Estimates for ideal, clean interfaces

* ZnGa2Te4 (100)/CaSe (100) interface: ML-r²SCAN+rVV10 work of separation 0.29 J/m²
* hexagonal NbN (10-11)/IrSi (010) interface: ML-r²SCAN+rVV10 work of separation 3.86 J/m²
* Sm (0001)/Sc5Ge3 (10-11) interface: ML-r²SCAN+rVV10 work of separation 2.2 J/m²
* Ni3Sn4 (100)/Ta2Ni (101) interface: ML-r²SCAN+rVV10 work of separation 4 J/m²
* Ir3Si (110)/Zn (10-10) interface: ML-r²SCAN+rVV10 work of separation 4.06 J/m²
* PdGe (101)/CsF (110) interface: ML-r²SCAN+rVV10 (remark: this method failed a lab check: work of separation) work of separation 0.39 J/m²
* Pm-3m Sr3SnO(100) on Pnma Ni2Si(001): ML-r²SCAN+rVV10 work of separation 2.13 J/m²
* PdSe2 (001)/CaSe (100) interface: ML-r²SCAN+rVV10 work of separation 0.55 J/m²